InAs/In0.3125Ga0.6875P on AlP(001) was studied in ML-HSE06+SOC (remark: this method failed a lab check), where its conduction band offset of the second layer with respect to the first layer equals 0.91 eV.
Within ML-HSE06+SOC, Cd0.25Mg0.75Se0.75Te0.25/In0.75Al0.25As on GaSb(001) (remark: this method failed a lab check) is found to have a conduction band offset of the second layer with respect to the first layer of -0.75 eV.
the InxGa1−xAs (x = 0.625)/In0.375Al0.125Ga0.5As heterojunction, coherently strained to (001)-oriented GaSb was studied in ML-HSE06+SOC (remark: this method failed a lab check), where its conduction band offset of the second layer with respect to the first layer equals 0.21 eV.
Within ML-HSE06+SOC, the Si1−xGex (x = 0.8125)/Ge1−xSnx (x = 0.0625) heterojunction, coherently strained to (001)-oriented Si (remark: this method failed a lab check) is found to have a conduction band offset of the second layer with respect to the first layer of 0.02 eV.
In0.3125Ga0.6875As/In0.125Al0.3125Ga0.5625As0.1875Sb0.8125 on InP(001) was studied in ML-HSE06+SOC (remark: this method failed a lab check), where its conduction band offset of the second layer with respect to the first layer equals 0.87 eV.
the AlxGa1−xAs (x = 0.6875)/In0.3125Al0.5Ga0.1875As0.25P0.75 heterojunction, coherently strained to (110)-oriented Ge was studied in ML-HSE06+SOC (remark: this method failed a lab check), where its conduction band offset of the second layer with respect to the first layer equals -0.08 eV.
the InAs/InxGa1−xAs (x = 0.25) heterojunction, coherently strained to (001)-oriented In0.75Al0.25As was studied in ML-HSE06+SOC (remark: this method failed a lab check), where its conduction band offset of the second layer with respect to the first layer equals 0.17 eV.
InAs0.1875P0.8125/In0.125Al0.875As0.375Sb0.625 on InP(110) was studied in ML-HSE06+SOC (remark: this method failed a lab check), where its conduction band offset of the second layer with respect to the first layer equals 0.58 eV.